Machine-learning estimates for known or invented materials (not simulated directly)

- largely disordered W3Pd–amorphous HfO2 interface: ML-r2SCAN (remark: a learned potential made the glass) unrelaxed W_ad 2.86 J/m2
- Cd3Mo–amorphous HfO2 interface, interfacial oxygen 4.5 nm⁻²: ML-r2SCAN (remark: a learned potential made the glass) unrelaxed W_ad 2.50 J/m2
- Ir3Nb–amorphous HfSiO4 interface: ML-r2SCAN (remark: a learned potential made the glass) unrelaxed W_ad 1.44 J/m2
- crystalline Zr3Ta on amorphous HfO2: ML-r2SCAN (remark: a learned potential made the glass) unrelaxed W_ad 3.87 J/m2
- crystalline NbZr on amorphous Al2O3 with 2 O/nm² between them: ML-r2SCAN (remark: a learned potential made the glass) unrelaxed W_ad 3.08 J/m2
- PdTi–amorphous Al2O3 interface: ML-r2SCAN (remark: a learned potential made the glass) unrelaxed W_ad 2.48 J/m2
- HfMo–amorphous HfO2 interface: ML-r2SCAN (remark: a learned potential made the glass) unrelaxed W_ad 3.62 J/m2
- Y3Os–amorphous HfO2 interface: ML-r2SCAN (remark: a learned potential made the glass) unrelaxed W_ad 3.33 J/m2
- PbSc on amorphous ZrO2: ML-r2SCAN (remark: a learned potential made the glass) unrelaxed W_ad 2.61 J/m2
- Sr3Ga on amorphous SiO2: ML-r2SCAN (remark: a learned potential made the glass) unrelaxed W_ad 2.76 J/m2
- AlSc on amorphous SiO2: ML-r2SCAN (remark: a learned potential made the glass) unrelaxed W_ad 2.51 J/m2
- Ru3Mo–amorphous ZrO2 interface: ML-r2SCAN (remark: a learned potential made the glass) unrelaxed W_ad 2.34 J/m2
- crystalline HfMoN2–amorphous SiO2 interface: ML-r2SCAN (remark: a learned potential made the glass) unrelaxed W_ad 1.38 J/m2
- Ag3Hf–amorphous SiO2 interface: ML-r2SCAN (remark: a learned potential made the glass) unrelaxed W_ad 0.39 J/m2
- largely disordered CaCd–amorphous HfO2 interface, interfacial oxygen 2 nm⁻²: ML-r2SCAN (remark: a learned potential made the glass) unrelaxed W_ad 3.10 J/m2
- largely disordered Al3Ni–amorphous ZrO2 interface, interfacial oxygen 7 nm⁻²: ML-r2SCAN (remark: a learned potential made the glass) unrelaxed W_ad 3.41 J/m2
- BeTi–amorphous SiO2 interface: ML-r2SCAN (remark: a learned potential made the glass) unrelaxed W_ad 3.13 J/m2
- Mo3Ca–amorphous HfSiO4 interface: ML-r2SCAN (remark: a learned potential made the glass) unrelaxed W_ad 2.14 J/m2
- crystalline MoTiN2–amorphous HfO2 interface: ML-r2SCAN (remark: a learned potential made the glass) unrelaxed W_ad 1.99 J/m2
- crystalline Nb3HfC4 on amorphous ZrO2: ML-r2SCAN (remark: a learned potential made the glass) unrelaxed W_ad 1.91 J/m2
- Ni3Pt on amorphous SiO2: ML-r2SCAN (remark: a learned potential made the glass) unrelaxed W_ad 0.75 J/m2
- largely disordered Al3Pt–amorphous HfO2 interface, interfacial oxygen 4.5 nm⁻²: ML-r2SCAN (remark: a learned potential made the glass) unrelaxed W_ad 3.28 J/m2
- crystalline Ti3Ta–amorphous Al2O3 interface, interfacial oxygen 7 nm⁻²: ML-r2SCAN (remark: a learned potential made the glass) unrelaxed W_ad 2.33 J/m2
- Be3Hf–amorphous HfO2 interface: ML-r2SCAN (remark: a learned potential made the glass) unrelaxed W_ad 3.53 J/m2
- Co3Rh–amorphous HfO2 interface, interfacial oxygen 2 nm⁻²: ML-r2SCAN (remark: a learned potential made the glass) unrelaxed W_ad 2.25 J/m2
- IrPt on amorphous Al2O3: ML-r2SCAN (remark: a learned potential made the glass) unrelaxed W_ad 1.24 J/m2
- CaNb–amorphous Al2O3 interface: ML-r2SCAN (remark: a learned potential made the glass) unrelaxed W_ad 2.63 J/m2
- Ru3Tl–amorphous SiO2 interface: ML-r2SCAN (remark: a learned potential made the glass) unrelaxed W_ad 0.16 J/m2
- NiSb–amorphous Al2O3 interface: ML-r2SCAN (remark: a learned potential made the glass) unrelaxed W_ad 0.13 J/m2
- crystalline Ta3Zr on amorphous HfSiO4: ML-r2SCAN (remark: a learned potential made the glass) unrelaxed W_ad 2.58 J/m2
- Ni3W–amorphous HfO2 interface: ML-r2SCAN (remark: a learned potential made the glass) unrelaxed W_ad 2.01 J/m2
- crystalline NbN–amorphous Al2O3 interface: ML-r2SCAN (remark: a learned potential made the glass) unrelaxed W_ad 1.59 J/m2